# Properties predicted by machine learning for possibly hypothetical materials (not calculations)

| formula | space group | system | method | remark | result |
|---|---|---|---|---|---|
| Au2Pt2Zn4Al | I4/m | - | ML-DFT-HSE06 | - | predicted electronic band gap 0.00 eV |
| In2AgPS2 | I-4m2 | phosphorus on the sulfur site | ML-DD-RSH-CAM | further charges may be stable | charge-state transition level (1+/0) referenced to the VBM 0.29 eV |
| crystalline Nb3Ta/a-HfO2 interface | - | - | ML-DFT-r2SCAN | a learned potential made the glass | unrelaxed work of separation 3.03 J/m2 |
| TlAsSe2 | Cc | - | ML-r2SCAN and r2SCAN+rVV10 | - | static εr 21.3 |
| glassy Si0.96Mg0.04O0.39N1.05 | - | - | ML-r2SCAN+rVV10 | a learned potential made the glass | elastic modulus 210 GPa |
| glassy Ta2O5-PbO (molar ratio 63.9:36.1) | - | - | ML-r2SCAN with HSE06's shift | a learned potential made the glass; this method failed a lab check | predicted Tauc band gap 4.35 eV |
| RuPd6Al | P4/mmm | - | ML-DFT-r2SCAN | - | rigidity modulus 66 GPa |
| CuBi2GeSe5 | Cmc2_1 | - | ML-r2SCAN+rVV10 | - | predicted electronic band gap 0.00 eV |